Surrogate-model predictions

* tetragonal KInTe2(100) on top of rhombohedral RbPrSe2(0001): surrogate r2SCAN+rVV10 separation work 0.3 J m⁻²
* NaCl-type PaN(100) on top of tetragonal BaTe2(101): surrogate r2SCAN+rVV10 (remark: this method failed a lab check: work of separation) separation work 1.6 J m⁻²
* hexagonal SrIn2P2(0001) on top of monoclinic TiS3(101): surrogate r2SCAN+rVV10 separation work 1.1 J m⁻²
* I4/m Nb5Se4(100) on Cmce BaB2Se6(001): surrogate r2SCAN+rVV10 (remark: this method failed a lab check: work of separation) separation work 0.2 J m⁻²
* antiperovskite Ti3AlC(100) on top of full-Heusler Co2FeAl(110): surrogate r2SCAN+rVV10 separation work 3.9 J m⁻²
* Pm-3m TmIn3(111) on P42/mnm ZnF2(101): surrogate r2SCAN+rVV10 (remark: this method failed a lab check: work of separation) separation work 1.1 J m⁻²
* body-centered cubic Nb(111) on top of trigonal SiO2(10-10): surrogate r2SCAN+rVV10 (remark: this method failed a lab check: work of separation) separation work 3 J m⁻²
* Au(001)/Y-terminated YB2(11−21) stack: surrogate r2SCAN+rVV10 (remark: this method has passed no lab check, and failed one on pairs that react) ideal work of separation (W_sep) 3 J m⁻²
* body-centered cubic Li(110) on top of orthorhombic Sc2Te3(001): surrogate r2SCAN+rVV10 (remark: this method failed a lab check: work of separation) separation work 1.1 J m⁻²
* rhombohedral LiPb(01-12) on top of TaN(10-10) (P-6m2): surrogate r2SCAN+rVV10 separation work 1.2 J m⁻²
* P4/nmm ZrS(001) on Fm-3m Co2MnSn(100): surrogate r2SCAN+rVV10 separation work 2.4 J m⁻²
* tetragonal CrO2(100) on top of tetragonal InGaP2(001) [zincblende (100)]: surrogate r2SCAN+rVV10 (remark: this method failed a lab check: work of separation) separation work 0.9 J m⁻²
* NiAl(110)/TiAl-terminated Ti3AlC(111) stack: surrogate r2SCAN+rVV10 (remark: this method has passed no lab check, and failed one on pairs that react) ideal work of separation (W_sep) 3.7 J m⁻²
* orthorhombic ZrGe2(010) on top of cubic BeS(100): surrogate r2SCAN+rVV10 (remark: this method failed a lab check: work of separation) separation work 1.4 J m⁻²
* cubic Laves phase HfMo2(100) on top of A15 Nb3Te(100): surrogate r2SCAN+rVV10 separation work 5.3 J m⁻²
* I4/m Hf5Te4(110) on R-3m RbLuS2(10-11): surrogate r2SCAN+rVV10 (remark: this method failed a lab check: work of separation) separation work 1 J m⁻²